Please note that all values here are machine-learned estimates of the indicated method's results, not actual calculations or measurements. Some random noise has been added.

Our ML-estimated HSE06 estimate of the defect binding energy (pair and separate parts all uncharged, positive means bound) for an interstitial Cr atom directly beside the N_i defect in SiGe, ordered as zinc blende (the real alloy is random) is 1.89 eV.
The ML-estimated HSE06 interstitial binding energy (relative to the existing neutral cluster and a distant neutral interstitial, positive if bound) for the defect in Si made by adding an extra O atom between lattice sites to a single In3V defect is about 1.8 eV.
For a system consisting of a monovacancy with three B and one Se substituted in its first shell in silicon (remark: all defects neutral), the ML-estimated HSE06 overall binding energy is 4.7 eV.
If you need the binding energy (neutral pair relative to its separate neutral parts, positive if bound) for one Cd atom in place of a host Si atom paired with one F atom in an interstitial position at nearest-neighbour distance in Si (Fd-3m), ML-estimated HSE06 gives 1.3 eV.
